Machine-learning estimates, not calculations

Task: estimate the ML-estimated HSE06 result for an extra Ni atom between lattice sites next to a single Si atom replacing Ga in β-Ga2O3 (remark: shallow levels aren't counted).
Answer: +2/+1 level relative to the VBM 2.83 eV

Task: estimate the ML-estimated HSE06 result for the Na_Hf-Ta_Hf pair in monoclinic HfO2 in P21/c.
Answer: pair binding energy at total charge 0 0.4 eV

Task: estimate the ML-predicted HSE06 result for Na on Al's site next to P on O's site in α-Al2O3 in R-3c.
Answer: fixed-charge binding energy (q = +3) 5.43 eV

Task: estimate the ML-HSE06 result for the nearest-neighbour configuration of P at a site normally held by O and Zn substituting for La in hexagonal La2O3 (remark: shallow levels aren't counted).
Answer: transition level below conduction band (+4/+2) 2.88 eV